Surrogate-model predictions

Crystal	Case	Functional	Result
β-Si3N4	complex of Al in place of one Si atom and Lu at a Si site	ML-estimated HSE06	neutral binding energy 0.51 eV
wurtzite ZnO	La on the Zn site paired with a Zn vacancy with charge -1	ML-predicted r2SCAN	long-range migration barrier 1.6 eV
diamond cubic Si	complex of the Na interstitial and an extra H atom between lattice sites at nearest-neighbour separation	surrogate HSE06	binding energy (Fermi level at mid-gap) 0.55 eV
3C-SiC	O-on-C substitution adjacent to one Cl atom in place of a host Si atom	ML-predicted HSE06	binding energy (positive if they attract) (Fermi level at mid-gap) 1.59 eV